# Learned estimates of DFT results for real and hypothetical materials (not first-principles results)

Calculations on the cubic Sc2O3(110)/tetragonal SnO2(100) interface with ML-r2SCAN+rVV10 with HSE06 band edges yield a conduction band step from the substrate to the film of 3.54 eV.
With ML-r2SCAN+rVV10 with HSE06 band edges, we obtain for the cubic PbTiO3(100)/tetragonal BaTiO3(100) interface, fit 2 a conduction band step from the substrate to the film of 0.09 eV.
With ML-r2SCAN+rVV10 with HSE06 band edges, we obtain for P-3m1 SnSe2(0001) on P63mc BeO(10-10) a conduction band step from the substrate to the film of -5.64 eV.
Calculations on C2/m BiSe2(100) on P63mc CdSe(11-20) with ML-r2SCAN+rVV10 with HSE06 band edges yield a conduction band step from the substrate to the film of -0.04 eV.
Calculations on Cc Cu2SiS3(010) on Fd-3m La2Zr2O7(110) with ML-r2SCAN+rVV10 with HSE06 band edges yield a conduction band step from the substrate to the film of -0.69 eV.
With ML-r2SCAN+rVV10 with HSE06 band edges, we obtain for the cubic BaS(100)/tetragonal BiOCl(001) interface a conduction band step from the substrate to the film of 2.53 eV.
With ML-r2SCAN+rVV10 with HSE06 band edges, we obtain for the cubic CsCl(100)/orthorhombic ScAlN2(110) [wurtzite (10-10)] interface a conduction band step from the substrate to the film of -0.45 eV.
With ML-r2SCAN+rVV10 with HSE06 band edges, we obtain for the cubic MgAl2O4(100)/cubic SiGe(110) interface a conduction band step from the substrate to the film of 1.78 eV.
Calculations on C2/m Al2O3(100) on I4/mmm K2HgO2(001) with ML-r2SCAN+rVV10 with HSE06 band edges yield a conduction band step from the substrate to the film of 0.91 eV.
Calculations on the cubic InAs(110)/monoclinic AlNbO4(20-1) interface with ML-r2SCAN+rVV10 with HSE06 band edges yield a conduction band step from the substrate to the film of -1.76 eV.
Calculations on F-43m ThNiSn(100) on F-43m InSb(110) with ML-r2SCAN+rVV10 with HSE06 band edges yield a conduction band step from the substrate to the film of 0.29 eV.
With ML-r2SCAN+rVV10 with HSE06 band edges, we obtain for the tetragonal BaHfN2(001)/cubic MgAl2O4(100) interface a conduction band step from the substrate to the film of -1.39 eV.